| compound | symmetry | system | functional | result |
|---|---|---|---|---|
| FeBa3AsO7 | I4mm | - | ML-r²SCAN+U and HSE06 | maximum longitudinal piezoelectric modulus e 1.40 C/m² |
| Sr2ZnAl2 | C2/m | - | ML-r2SCAN | volume 27.6 Å³ per atom |
| AuSc6Hf7Sm7C11 | P4/nmm | - | ML-r2SCAN | root-mean-square Fermi velocity 2.41 ×10⁵ m/s |
| Li2Hf6O13 | C2/m | at 300 K | ML-r2SCAN | phononic part of the thermal conductivity 4.5 W/mK |
| LaScSb2 | R-3m | - | ML-r²SCAN+rVV10 | spectral reflectance R(λ) at 633 nm 40.2 % |
| MgZnTe2 | Cm | - | ML-r²SCAN+rVV10 and HSE06 | infrared intensity sum 798 km/mol |
| Al2Zn15Sm2 | R-3m | - | ML-r2SCAN | resistivity scaling figure of merit ρλ for the best axis 20.3 ×10⁻¹⁶ Ω m² |
| Hg8Cu8SeBr8O7 | Pma2 | - | ML-r²SCAN+rVV10 | bandgap calculated with spin–orbit coupling (SOC) 0.29 eV |